Neither calculated nor measured, every value below is a machine-learned model's estimate of what the named method would find. Some random noise has been added.

Here the binding energy (energy released when two neutral defects form a neutral pair) for substitutional Li on the Si site with a single Be atom replacing Si as its nearest neighbour in Si (Fd-3m) is given by ML-estimated HSE06 as 1.9 eV.
For reference, the ML-estimated r2SCAN+rVV10 work of separation for Nb(110) on LiF(110) (rock salt structure) with 6.0 atoms/nm² of F between them (remark: this method failed a lab check: a work of adhesion's change between two substrates) is 0.22 J/m2.
With ML-estimated HSE06, the overall binding energy for a monovacancy with two S and two B substituted in its first shell in Si (Fd-3m) (remark: all defects neutral) is 7.5 eV.
In the case of the Mg_Ge substitutional defect and an interstitial Li atom on neighbouring sites in SiGe, the pair binding strength (energy by which the neutral pair lies below its separate neutral constituents) from ML-estimated HSE06 is 1.86 eV.
Estimated interfacial dopant segregation energy for a single Se atom replacing Si at the interface of Si(001) with an overlayer of Mo (remark: an idealized interface) (ML-estimated r2SCAN): about -1.9 eV.
Q: What is the ML-estimated HSE06 neutral-state binding energy for one Br atom in place of a host Ge atom next to one vanadium atom in an interstitial position in germanium? A: about 2.4 eV.
With the ML-estimated r2SCAN functional, the work of separation after relaxation for Au(111) deposited over B at a coverage of 0.35 ML on PdSi(111) (MnP structure) (remark: not checked against measurements) works out to about 1.5 J/m2.
System: a layer of Pt(001) on a substrate of SrMoO4(112) (scheelite structure) with Cr impurities at 1.0e15 cm⁻² sandwiched between them (remark: this method failed a lab check: a work of adhesion's change between two substrates); functional: ML-estimated r2SCAN+rVV10; work of separation: 1.9 J/m².
For a system consisting of an overlayer of Zn(0001) on Ga2O3(100) (β-gallia structure) with 12.3 atoms/nm² of C at the buried interface (remark: not checked against measurements), the ML-estimated r2SCAN interfacial work of separation is 0.0 J/m².
Entry for substitutional Bi at the NiSi (MnP type)/SiGe(110) interface (remark: an idealized interface): ML-estimated r2SCAN bulk-to-interface transfer energy (dopant energy at the best interface site minus that in the semiconductor) = -0.68 eV.
The ML-estimated HSE06 result for the binding energy of the Mn_i defect immediately neighbouring vanadium on the Ge sublattice in Ge (Fd-3m) (remark: all defects neutral) is 2.1 eV.
What does ML-estimated HSE06 give for the total vacancy-dopant binding energy of the vacancy-centred Al3V cluster in silicon (remark: all defects neutral)? 3.2 eV.
Entry for the nearest-neighbour configuration of an extra S atom between lattice sites and a substitutional Re atom in germanium (remark: all defects neutral): ML-estimated HSE06 pair binding energy = about 1.48 eV.
